Estimated by a model fitted to DFT

| Formula | Method | Remark | Work of separation [J/m2] |
|---|---|---|---|
| TiB(101)/LaMg(110) | surrogate r²SCAN+rVV10 | - | 2.8 |
| Ti(101̄1)/Nb₃Ge(100) | surrogate r²SCAN+rVV10 | - | 4.3 |
| Ca₄Al₆O₁₃(100)/CuAlTe₂(001) | surrogate r²SCAN+rVV10 | - | 1.1 |
| Th(100)/ScS(100) | surrogate r²SCAN+rVV10 | - | 1.8 |
| IrSi(010)/HoTl(111) | surrogate r²SCAN+rVV10 | - | 2.9 |
| Pd(111)–N-terminated tungsten carbide-structured TaN(101̄2) interface | surrogate r²SCAN+rVV10 | this method has passed no lab check, and failed one on pairs that react | 2.4 |
| CoSb₃(110)/c-BN(110) | surrogate r²SCAN+rVV10 | - | 0.9 |
| NiSb(101̄1)/FeS₂(100) | surrogate r²SCAN+rVV10 | this method failed a lab check: work of separation | 1.5 |
| Pm-3m Ni3Si(100) on C2/m MgMoO4(110) | surrogate r²SCAN+rVV10 | this method failed a lab check: work of separation | 1 |
| Pd₄Se(100)/K₂O(111) | surrogate r²SCAN+rVV10 | this method failed a lab check: work of separation | 1.1 |
| Ti(101̄1)/Ir₂Si(100) | surrogate r²SCAN+rVV10 | - | 6.3 |
| WN(101̄0)/TaO₂(100) | surrogate r²SCAN+rVV10 | - | 2 |